Crystal & Space group & Case & Theory & Remark & Result \\
\hline
zinc selenide & P6$_{3}$mc & interstitial lithium atom, at the allowed chemical potentials that minimize its formation energy & ML-r2SCAN with HSE06 band edges & further charges may be stable & formation energy with Fermi level in mid gap 0.3 eV \\
CuAu(101)/YAlO$_{3}$(001) (orthorhombic perovskite type) & - & - & ML-r2SCAN+rVV10 with HSE06 band edges & - & electron barrier 3.8 eV \\
Ni14GaSi & P4/mmm & - & ML-r²SCAN & - & plasma frequency 4.2 eV \\
YbGaInSe$_{2}$S$_{2}$ & P4 & - & ML-r²SCAN & - & electronic permittivity by r2SCAN 8 \\
MnWS$_{4}$ & I4$_{1}$/a & - & ML-r²SCAN & - & electronic permittivity by r2SCAN 10 \\
Cd$_{2}$SnSe$_{4}$ & I-4 & - & ML-HSE06 & - & predicted band gap 1.6 eV \\
ScHf$_{3}$P$_{2}$S$_{4}$ & R-3m & - & ML-r2SCAN+rVV10 & - & predicted band gap 0.0 eV \\
Ba$_{3}$Nb$_{2}$O$_{2}$(PO$_{4}$)$_{4}$ & P-1 & fluorine substituting for oxygen & ML-HSE06 & further charges may be stable & transition level above valence band (+1/0) 3.6 eV \\
junction between In$_{0.75}$Ga$_{0.25}$As$_{0.4375}$P$_{0.5625}$ and Al$_{0.625}$Ga$_{0.375}$As$_{0.75}$P$_{0.25}$, (001) orientation, at the in-plane lattice constant of In$_{0.375}$Al$_{0.625}$Sb & - & - & ML-HSE06+SOC & this method failed a lab check & hole barrier from the first layer into the second 0.0 eV \\
SrNi2Si & P63/mmc & neutral Ni vacancy, Ni-rich & ML-r²SCAN & - & defect formation energy 1.0 eV \\
SrGaAlSe4 & P4/nbm & - & ML-r2SCANh & - & electronic permittivity 5.2 \\
CsRb$_{3}$Rh$_{12}$S$_{20}$ (010) & P1 & from the bulk band edges & ML-r²SCAN & - & ionization potential 3.8 eV \\
Na$_{2}$Li$_{6}$Mn$_{3}$PtN$_{8}$ & Ibam & - & ML-r2SCANh & - & static permittivity 15 \\
copper(I) oxide & Pn-3m & indium substituting for oxygen, at the allowed chemical potentials that minimize its formation energy & ML-r2SCAN with HSE06 band edges & further charges may be stable & formation energy with Fermi level in mid gap 2.8 eV \\
largely disordered Pb$_{3}$Ti deposited on a-HfSiO$_{4}$ & - & - & ML-r²SCAN & a learned potential made the glass & unrelaxed work of separation 0.6 J/m² \\
ScPtSb & F-43m & tellurium substituting for antimony & ML-r2SCAN with HSE06 band edges & further charges may be stable & transition level above valence band (+1/0) 0.9 eV \\
amorphous SiTeSe (atomic ratio Si:Te:Se = 16:78:6) & - & - & ML-r2SCAN+D3 & a learned potential made the glass & predicted gap without tail states 1.1 eV \\
BiRhS & P2$_{1}$3 & oxygen substituting for sulfur, at the allowed chemical potentials that minimize its formation energy & ML-r2SCAN with HSE06 band edges & further charges may be stable & formation energy with Fermi level in mid gap 1.3 eV \\
PtCuAl$_{4}$ (100) & I4/mmm & - & ML-r²SCAN & - & work function 4.5 eV \\
Ni$_{4}$HfO$_{4}$ & P-3m1 & - & ML-r²SCAN & - & predicted band gap 0.0 eV \\
LiMg$_{8}$Ge$_{4}$ & Pm-3m & neutral lithium vacancy, Li-rich conditions & ML-r²SCAN & - & defect formation energy 0.5 eV \\
junction between CdSeTe (Te content 68.75%) and HgMgTe (Hg content 25%), (001) orientation, at the in-plane lattice constant of CdTe & - & - & ML-HSE06+SOC & this method failed a lab check & hole barrier from the first layer into the second 0.2 eV \\
KRb7Na16Ta8O32 & Cc & - & ML-r²SCAN & - & predicted band gap 3.9 eV \\
Pb3Sb4O9 & R3c & Sb migration by the interstitial mechanism, charge: 2, path: the easiest & ML-r2SCAN+rVV10 on a learned potential's paths & - & migration barrier 0.6 eV \\
Mg$_{2}$GeIr$_{5}$Rh$_{7}$ & Imm2 & - & ML-r²SCAN & - & predicted band gap 0.0 eV \\
Cs$_{6}$Mg$_{10}$Tl$_{9}$F$_{35}$ & P2$_{1}$2$_{1}$2 & - & ML-HSE06 & - & electronic permittivity 2.7 \\
MgCoSi$_{2}$ (021) & Cmcm & - & ML-RPBE & - & adsorption energy of N by RPBE -0.5 eV \\
WIrGe & F-43m & - & ML-HSE06 & - & predicted band gap 0.0 eV \\
Zn$_{3}$Ga$_{20}$Hg$_{2}$Te$_{5}$As$_{20}$ & C2/c & - & ML-r²SCAN & without LO-TO splitting & top optical phonon 276 cm⁻¹ \\
SrAlO(BO$_{3}$) & Ccc2 & - & ML-DD-RSH-CAM & - & predicted band gap 8.9 eV \\
MgLaMnSnO6 & P1 & - & ML-r2SCAN+U & without LO-TO splitting & top optical phonon 689 cm⁻¹ \\
Ru$_{3}$Be & P-6m2 & - & ML-r²SCAN & - & bulk modulus 279 GPa \\